Machine-learning estimates, not calculations

surrogate HSE06 run on cubic CdTe, nearest-neighbour configuration of a single Y atom replacing Cd and F on the Te sublattice finished: complex binding energy, F_Te(+1) + Y_Cd(+1) → F_Te–Y_Cd(+2) = 0.06 eV
ML-estimated HSE06 run on wurtzite AlN, oxygen substituting for nitrogen paired with zirconium in place of one aluminum atom (remark: shallow levels aren't counted) finished: +2/+1 thermodynamic level below the CBM = 1.98 eV
surrogate HSE06 run on cubic CaF2, nearest-neighbor pair of a Li atom at an interstitial site and an extra, interstitial Cu atom (remark: shallow levels aren't counted) finished: transition level above valence band (+2/0) = 7.16 eV
ML-HSE06 run on monoclinic HfO2, mobile interstitial In, q = +1 finished: migration barrier = 2.37 eV
surrogate HSE06 run on Y2O3 (space group Ia-3), 0 state of W in interstitial configuration, bixbyite finished: rate-limiting migration barrier = 1.86 eV
ML-estimated HSE06 run on 2H-MoS2, Al_Mo substitutional defect in the first coordination shell of Cl on the S sublattice finished: pair binding energy (Al_Mo(-2) + Cl_S(+1) → Al_Mo–Cl_S(-1)) = 1.52 eV
surrogate HSE06 run on rutile TiO2 (space group P42/mnm), nearest-neighbor pair of Ni substituting for Ti and Ge on the Ti site finished: charge-conserving binding energy for Ge_Ti(0) + Ni_Ti(0) + h⁺ → Ge_Ti–Ni_Ti(+1) = 0.14 eV
surrogate hybrid DFT (HSE06) run on diamond-cubic Ge (space group Fd-3m), Sb on Ge's site next to vanadium (V, which isn't a vacancy) on Ge's site finished: binding energy (positive if they attract) (Fermi level at the conduction band's bottom) = 0.65 eV
estimated HSE06 run on 4H-SiC, substitutional titanium on the silicon sublattice next to interstitial carbon finished: binding energy for Ti_Si(0) + C_i(0) → Ti_Si–C_i(0) = 1.17 eV
ML-estimated HSE06 run on C (space group Fd-3m), Co on C's site next to vanadium (V, which isn't a vacancy) on C's site (remark: shallow levels aren't counted) finished: charge-state transition level (0/+1) under the CBM = 3.8 eV
estimated HSE06 run on cubic BAs (space group F-43m), complex of one N atom in place of a host As atom and the C_i defect at nearest-neighbour separation finished: binding energy (positive if they attract) (N_As(0) + C_i(0) → N_As–C_i(0)) = 1.57 eV
estimated HSE06 run on quartz-type GeO2, Mo-on-Ge substitution with the Si-on-Ge substitution as its nearest neighbour finished: E_B (neutral) = 0.11 eV